an ML model of the study of adsorption in HSE06 (starting from r2SCAN's structures) predicts that the (0001) facet of rhombohedral PtPd6 (#148) has a HSE06 ΔE_ads(H) of -0.74 eV. an ML model of the study of adsorption in HSE06+D4 (starting from r2SCAN's structures) gives the (10-12) facet of hexagonal GaTi3N2 (#194) a hydrogen adsorption energy E_ads at the HSE06-D4 level of -1.17 eV. ML-RPBE gives the (01-11) facet of trigonal Li9Ag3As4 (#156) a *CO adsorption energy ΔE from RPBE of -0.30 eV. an ML model of the study of adsorption in HSE06 (starting from r2SCAN's structures) gives the (010) facet of orthorhombic Rb2ZnPtTi2O8 (#19) a ΔE_ads(NH3) at the HSE06 level of -1.25 eV.